Estimated by a model fitted to DFT

[surrogate r2SCAN] SiC (space group P63mc), As migration by the interstitial mechanism, 4H, charge +1: migration energy = 1.98 eV
[ML-estimated r2SCAN] ZnO (space group P63mc), Ba_Zn bound to a nearest-neighbour Zn vacancy carrying total charge -2, wurtzite: energy barrier for diffusion (excluding formation) = 1.61 eV
[ML-predicted HSE06] bixbyite Y2O3, interstitial S atoms with charge 0: migration barrier = 1.27 eV
[estimated r2SCAN] bcc Ta, I substituting Ta and migrating via a Ta vacancy: migration enthalpy = 1.12 eV
[ML-r2SCAN] tetragonal SrTiO3, diffusing Ni interstitials [+2]: migration energy = 2.06 eV
[surrogate HSE06] α-quartz SiO2, Zr interstitial [+1]: migration barrier = 0.53 eV
[ML-predicted r2SCAN] zinc-blende BAs, Ge_B-V_B pair [+2]: activation energy for migration = 4.19 eV
[estimated HSE06] ZrO2, mobile interstitial W carrying total charge +1, tetragonal: hopping barrier for long-range diffusion = 1.97 eV
[estimated r2SCAN] Pt, Hf_Pt–V_Pt complex, fcc: migration enthalpy = 1.59 eV
[estimated r2SCAN] SnO2, interstitial Mn atom with charge +4, rutile: migration barrier = 0.95 eV
[ML-predicted r2SCAN] Ga2O3 (space group C2/m), interstitial Sc [+3], β-phase: migration barrier = 0.83 eV
[ML-estimated r2SCAN meta-GGA] MoS₂ (space group #194), interstitial vanadium diffusion, bulk 2H, singly positive: migration barrier = 1.14 eV
[ML-estimated HSE06] In2O3 (space group Ia-3), interstitial C atoms [+4], bixbyite: kinetic barrier to long-range diffusion = 1.82 eV
[estimated r2SCAN] TiN (space group Fm-3m), C_Ti–V_Ti complex, rock-salt: migration enthalpy = 3.53 eV
[ML-estimated HSE06] La2O3 (space group P-3m1), Nb(i) in charge state +3, hexagonal: migration energy = 1.79 eV
[estimated r2SCAN] ZrN (space group Fm-3m), Ag(N) diffusing via V(N), rock-salt: hopping barrier for long-range diffusion = 3.75 eV
[surrogate r2SCAN] InGaAs2 (space group P-4m2), migration of interstitial Si, ordered zinc-blende, charge -2: rate-limiting migration barrier = 0.75 eV
[estimated HSE06] rhombohedral LaAlO3, Br interstitial in charge state +1: energy barrier for diffusion (excluding formation) = 1.45 eV
[ML-predicted r2SCAN] GaP (space group F-43m), Br(i) [+3], zinc-blende: energy barrier for diffusion (excluding formation) = 1.69 eV
[ML-r2SCAN] zinc-blende ZnS, Ti_int(+1): rate-limiting migration barrier = 1.3 eV
[ML-predicted HSE06] HfO2 (space group P21/c), Fe migration by the interstitial mechanism, monoclinic, charge +1: migration enthalpy = 2.89 eV
[ML-estimated r2SCAN] GeO2, Sb in interstitial configuration [+5], α-quartz: activation energy for migration = 1.53 eV
[ML-predicted r2SCAN] SnO (space group P4/nmm), Ti migration by the interstitial mechanism, tetragonal, charge +2: migration enthalpy = 1.02 eV
[ML-estimated DFT (r2SCAN)] zinc-blende AlAs, interstitial vanadium diffusion, triply positive: migration barrier = 1.49 eV
[ML-r2SCAN] CoSi2 (space group Fm-3m), Cr_Co bound to a nearest-neighbour Co vacancy, fluorite-type: activation energy for migration = 2.45 eV
[estimated r2SCAN] Ir (space group Fm-3m), As_Ir–V_Ir pair, fcc: activation energy for migration = 2.01 eV
[ML-estimated r2SCAN] Y3Al5O12, interstitial Sb [+5], garnet: migration barrier = 1.96 eV
[ML-HSE06] LiTaO3 (space group R3c), interstitial Sb atom carrying total charge -1, rhombohedral: migration energy = 0.77 eV
[ML-r2SCAN] AlN (space group P63mc), As on the Al site paired with a Al vacancy in charge state -1, wurtzite: energy barrier for diffusion (excluding formation) = 2.91 eV
[ML-predicted HSE06] orthorhombic YF3, interstitial Cr atom in charge state +2: hopping barrier for long-range diffusion = 1.57 eV
[surrogate r2SCAN] silicon, interstitially diffusing Mn in charge state +2: diffusion barrier = 0.85 eV
[ML-predicted r2SCAN] GaAs (space group F-43m), Mn_Ga-V_Ga pair in charge state -4, zinc-blende: energy barrier for diffusion (excluding formation) = 1.98 eV